Estimates, from a fitted model

# ML-estimated volume per atom [Å³ per atom]; ML-estimated bulk modulus K [GPa]; ML-estimated total thermal conductivity [W/(m K)]; ML-estimated Debye temperature Θ_D [K]
C<sub>3</sub>Cl<sub>5</sub>La<sub>6</sub> = 24.7 49.8 4.61 240
Ca<sub>17</sub>In<sub>3</sub>Se<sub>7</sub> = 29.7 38.2 1.26 260
Pb<sub>2</sub>P<sub>2</sub>Te<sub>5</sub> = 30.1 34.7 0.76 152
K2ScMn2O6F = 13.27 82 2.19 439
Ru5Sn6 = 18.08 147 4.07 302
Sm4Ta2CuO12 = 12.74 154 2.18 388
Rb<sub>4</sub>Hf<sub>3</sub>Se<sub>14</sub> = 29.7 22.7 0.88 165
Rb<sub>2</sub>LiDyCl<sub>6</sub> = 27.7 22.4 0.77 204
DyIr3B2 = 13.21 271 15.6 392
Sr<sub>3</sub>YBO<sub>6</sub> = 14.54 97 1.54 416
BaNa2V4O12 = 14.85 39.5 1.69 337
FeCu<sub>3</sub> = 11.95 136 77 344
LaCo<sub>0.4</sub>Nb<sub>0.6</sub>O<sub>3</sub> = 12.73 150 1.89 420
ErH2SO5F = 10.80 61 1.45 373
TmBrS = 28.0 26.6 2.80 188
GdB<sub>2.25</sub>Bi<sub>0.75</sub>O<sub>6</sub> = 11.58 107 2.06 396
Ti8Te20O19 = 19.16 45.2 3.38 252
K<sub>8</sub>Al<sub>5</sub>H<sub>15</sub> = 18.51 15.3 2.80 308
Sr<sub>12</sub>B<sub>6</sub>SbN<sub>13</sub> = 18.00 65 2.34 324
MgZr<sub>2</sub> = 23.1 72 18.5 325
Pnma BaCe<sub>0.7</sub>Nd<sub>0.18</sub>La<sub>0.02</sub>In<sub>0.1</sub>O<sub>2.85</sub> = 17.09 99 1.96 351
Pnma EuSm<sub>2</sub>O<sub>4</sub> = 15.56 113 2.34 356
Na4P4H7Ir2O18 = 10.67 51 1.63 389
Hf<sub>2</sub>N<sub>2</sub>O<sub>3</sub> = 11.65 196 4.72 429
LaFe10.32Si2.68H1.6 = 12.44 141 9.2 438
Sr<sub>3</sub>P<sub>1.16</sub>V<sub>0.84</sub>O<sub>8</sub> = 14.06 80 1.72 422
AuMo2 = 16.02 236 38.9 332
Fm-3m Ba2NiH6 = 13.60 36.3 10.4 291
Na<sub>7</sub>BaY<sub>2</sub>B<sub>15</sub>O<sub>30</sub> = 12.00 43.8 2.22 436
RbBi<sub>4</sub>S<sub>6</sub> = 27.5 33.4 0.64 179
EuRb<sub>2</sub>AlGe<sub>4</sub>O<sub>12</sub> = 15.62 67 2.47 365
PI<sub>2</sub>N = 31.9 11.9 2.10 121